Estimated by a model fitted to DFT

## Pa-3 CuS2(100) with a Fm-3m Rh(100) overlayer
ML-r2SCAN+rVV10 results
W_sep: 2.85 J/m2

## Sn(100)–CeO2(110) (fluorite structure) interface
ML-r2SCAN+rVV10 results
remark: this method failed a lab check: a work of adhesion's change between two substrates
W_sep: 1.03 J/m2

## Pm-3m BaMoO3(110) on Pm-3m Ni3Si(110)
ML-r2SCAN+rVV10 results
W_sep: 1.92 J/m2

## Fm-3m GeTe(110) with a P21/m PbTi3O7(100) overlayer
ML-r2SCAN+rVV10 results
W_sep: 0.4 J/m2